Values estimated by a neural network for known or invented materials (not calculations):

Crystal & Symmetry & Case & Functional & Remark & Ionization potential [eV] \\
\hline
Sr3BiV3O12 & C2/m & (001) surface, from the bulk band edges & ML-HSE06 & - & 6.4 \\
(010) HfWO4 surface & #12 & from the bulk band edges & ML-r2SCAN+U & - & 5.6 \\
CoNi3O4 & Pm-3n & (110) surface, from the bulk band edges & ML-HSE06 & - & 5.6 \\
(011) AgIO3 surface & #61 & from the bulk band edges & ML-r2SCAN & - & 6.0 \\
(01-1) Hf15SiO32 surface & #1 & from the bulk band edges & ML-HSE06 & - & 7.8 \\
(211) Sr(NO3)2 surface & #205 & from the bulk band edges & ML-r2SCAN & - & 8.5 \\
MnScON & Pca21 & (100) surface, from the bulk band edges & ML-r2SCAN & - & 3.7 \\
MnGe(TmO3)2 & R-3 & (10-14) surface, from the bulk band edges & ML-HSE06 & 4f levels left out & 6.1 \\
(010) C6H3B3F9Ag3 surface & #2 & from the bulk band edges & ML-r2SCAN+rVV10 & - & 6.5 \\
(10-1) Ba2EuO3 surface & #15 & from the bulk band edges & ML-r2SCAN+U & - & 1.8 \\
(301) Sr2CdH4F2 surface & #139 & from the bulk band edges & ML-r2SCAN & - & 4.4 \\
(010) RbLiSO4 surface & #14 & from the bulk band edges & ML-r2SCAN & - & 6.9 \\